Approximate values from a learned model for materials that may not exist (not calculations)

ML-r²SCAN+rVV10 run on MgGa2O4(001)–Nb(110) interface (remark: this method failed a lab check) finished: work of separation = 1.55 J/m2
ML-r²SCAN+rVV10 run on RuAl(110) on LiF(110) (rock salt structure) (remark: this method failed a lab check) finished: work of separation = 0.61 J/m2
ML-r²SCAN+rVV10 run on baddeleyite-type HfO2(111)–Pd(001) interface (remark: this method failed a lab check) finished: work of separation = 1.33 J/m2
ML-r²SCAN+rVV10 run on LaOCl(001)–TiN(001) interface (remark: this method failed a lab check) finished: work of separation = 0.35 J/m2
ML-r²SCAN+rVV10 run on Ti-ended Ti3AlC2(0001)–Cu3Au(111) interface (remark: this method failed a lab check) finished: work of separation = 4.11 J/m2
ML-r²SCAN+rVV10 run on CoAl(110) on VN(110) (rock salt structure) (remark: this method failed a lab check) finished: work of separation = 3.41 J/m2
ML-r²SCAN+rVV10 run on Hf-ended HfB2(0001)–Mg(0001) interface (remark: this method failed a lab check) finished: work of separation = 2.65 J/m2
ML-r²SCAN+rVV10 run on Mo-ended MoC(0001)–Al3Sc(111) interface (remark: this method failed a lab check) finished: work of separation = 3.83 J/m2